## trigonal Ca6Be9GaN11 (calcium beryllium gallium nitride) (space group P-31c), temperature: 300
ML-r²SCAN results
lattice contribution to the thermal conductivity at room temperature (directional average, single isotope per element, r2SCAN + BTE): 9.8 W m-1 K-1

## orthorhombic ordered Mg0.5Zn0.5As (space group Pca2_1), temperature: 300
ML-r²SCAN results
lattice contribution to the thermal conductivity at room temperature (directional average, single isotope per element, r2SCAN + BTE): 2.50 W m-1 K-1